compound  symmetry  system  functional  remark  (+1/0) defect level below the bottom of the conduction band [eV]
Ag2ZnSiSe4  No. 82  nitrogen-on-selenium substitution  ML-DD-RSH-CAM  further charges may be stable  2.2